Approximate values from a learned model for real and hypothetical materials (not calculations).

| formula | symmetry | theory | wavelength of the reflectance dip [nm] |
|---|---|---|---|
| BaFeNi4 | F-43m | ML-DFT (r2SCAN) | 483 |
| GdRhPt | P-62m | ML-DFT (r2SCAN) | 489 |
| Sc2AlC | P63/mmc | ML-DFT (r2SCAN) | 444 |
| Ti6C2ON3 | C2/m | ML-DFT (r2SCAN) | 460 |
| ZnCu2Ge3Pd5Au | P-4m2 | ML-DFT (r2SCAN) | 467 |
| CuGe2Sb3 | Imm2 | ML-DFT (r2SCAN) | 602 |
| Ca12ZnCuSb4 | C222_1 | ML-r2SCAN+rVV10 | 501 |
| Sr4Bi3Br | Pm-3m | ML-r2SCAN+rVV10 | 613 |
| LuThBi | I4/mmm | ML-DFT (r2SCAN) | 541 |
| Y2ZnZrO | P4/mmm | ML-DFT (r2SCAN) | 611 |
| Na2MgSiSb7Rh14 | Cmc2_1 | ML-DFT (r2SCAN) | 562 |
| YAuZn4 | P4/mmm | ML-DFT (r2SCAN) | 467 |
| CaAgAu2Zn4 | R-3m | ML-DFT (r2SCAN) | 441 |
| Mg2Ga2Ge | P-3m1 | ML-DFT (r2SCAN) | 560 |
| ZrTiAg | P-62m | ML-DFT (r2SCAN) | 477 |
| Ca3Fe2TiSi9 | Pmmm | ML-r2SCAN+U | 494 |